Machine-learning estimates:

With ML-r2SCAN, we obtain for Cu3Ru2Ge (No. 123) a plasma energy of 5.04 eV.
With ML-r2SCAN, we obtain for Ca4Pd3Cu (No. 229) a plasma energy of 4.87 eV.
With ML-r2SCAN, we obtain for SrIn8 (I4/mmm) a plasma energy of 5.81 eV.
With ML-r2SCAN, we obtain for Ti2Mg3Cu (No. 99) a plasma energy of 3.22 eV.
Calculations on Zr2Rh3Nb (No. 194) with ML-r2SCAN yield a plasma energy of 3.40 eV.
Calculations on Mg14AlSb (No. 38) with ML-r2SCAN yield a plasma energy of 4.97 eV.
Calculations on Ba4Ca12Mg3TaRh2 (C2/m) with ML-r2SCAN yield a plasma energy of 1.68 eV.
Calculations on PbSn2Po3 (I4/mmm) with ML-r2SCAN+rVV10 yield a plasma energy of 1.60 eV.
With ML-r2SCAN, we obtain for La6CoZn2Au (R3) a plasma energy of 1.89 eV.
Calculations on HfCr2Sb (Cmcm) with ML-r2SCAN yield a plasma energy of 2.22 eV.
With ML-r2SCAN, we obtain for K2Ag4Zn3Al (No. 162) a plasma energy of 5.06 eV.
Calculations on SrBi2O2 (No. 139) with ML-r2SCAN+rVV10 yield a plasma energy of 5.21 eV.
With ML-r2SCAN, we obtain for Ce2Co4OsB4 (Fmmm) an intraband plasma energy at the r2SCAN level of 1.93 eV.
With ML-r2SCAN, we obtain for Mg2ZrAlCo (No. 15) a plasma energy of 2.56 eV.
Calculations on Sc4Ru2BSb (R-3m) with ML-r2SCAN yield a plasma energy of 3.15 eV.
With ML-r2SCAN+rVV10, we obtain for La6SbAs2Se3 (No. 12) a plasma energy of 3.45 eV.
Calculations on Y3Ru4In (No. 166) with ML-r2SCAN yield a plasma energy of 4.02 eV.
Calculations on BaCuRuO5 (C2/c) with ML-r2SCAN+U yield a plasma energy of 0.96 eV.
With ML-r2SCAN, we obtain for In4Pd3 (P6/mmm) a plasma energy of 5.95 eV.
Calculations on MnTa5Nb4 (C2/m) with ML-r2SCAN yield a plasma energy of 4.94 eV.
With ML-r2SCAN, we obtain for Ag6InSb (No. 123) a plasma energy of 6.40 eV.
With ML-r2SCAN, from the Fermi surface, we obtain for Mg2RhZn (No. 63) a ⟨ħω_p⟩ of 4.99 eV.
Calculations on Bi12TePd16Rh6 (No. 38) with ML-r2SCAN+rVV10 yield a plasma energy of 2.98 eV.
Calculations on Li15LaAl2Ge14 (No. 189) with ML-r2SCAN yield a plasma energy of 2.78 eV.